Surrogate-model predictions

1. AlSb(110)/Mg₂Si(110) interface: estimated r2SCAN+rVV10 work of separation W_sep 1.61 J m-2
2. CuAu₃(100)/SrO₂(001) interface: estimated r2SCAN+rVV10 (remark: this method failed a lab check: work of separation) work of separation W_sep 0.77 J m-2
3. CuTe(001)/SrMg₂Sb₂(0001) interface: estimated r2SCAN+rVV10 (remark: this method failed a lab check: work of separation) work of separation W_sep 0.45 J m-2
4. NdHg(111)/PdCu₃(111) interface: estimated r2SCAN+rVV10 work of separation W_sep 2.53 J m-2
5. C2/c Y2GeO5(10-1) on P21/c ZrO2(11-1): estimated r2SCAN+rVV10 work of separation W_sep 1.65 J m-2
6. TaSi₂(0001)/PaAs(100) interface: estimated r2SCAN+rVV10 work of separation W_sep 2.99 J m-2
7. CoSi(100)/MgH₂(110) interface: estimated r2SCAN+rVV10 (remark: this method failed a lab check: work of separation) work of separation W_sep 1.52 J m-2
8. MgMoN₂(0001)/Fe₂O₃(0001) interface: estimated r2SCAN+rVV10 work of separation W_sep 3.36 J m-2
9. P-4m2 InGaP2(112) [zincblende (110)] on R-3m KTbS2(10-14): estimated r2SCAN+rVV10 work of separation W_sep 0.54 J m-2
10. Ag₂F(101̄0)/Pb₂ZrTiO₆(110) [perovskite (100)] interface: estimated r2SCAN+rVV10 (remark: this method failed a lab check: work of separation) work of separation W_sep 1.47 J m-2
11. P63/mcm Sc5Ge3(10-10) on P63/mmc Cd(0001): estimated r2SCAN+rVV10 work of separation W_sep 2.04 J m-2
12. TiAl(101)/Ag₂SO₄(011) interface: estimated r2SCAN+rVV10 (remark: this method failed a lab check: work of separation) work of separation W_sep 2.01 J m-2